Properties predicted by machine learning for possibly hypothetical materials (not first-principles results)

ML-r2SCAN+rVV10 with HSE06 band edges run on Zn₂TeSe [R3m], F dopant on a Te site, growth conditions most conducive to defect formation (remark: further charges may be stable) finished: defect formation enthalpy with the Fermi energy at midgap = 1.21 eV
ML-HSE run on TiBaMg₃₀N₃₂ [P4/mmm] finished: estimated E_gap = 1.92 eV
ML-r²SCAN run on Na₂NiH₆ [Fm3̄m] finished: high-frequency relative permittivity = 3.12
ML-r²SCAN run on PtGe/BAs(110) finished: interfacial energy per unit area (γ_int) = 1.18 J/m2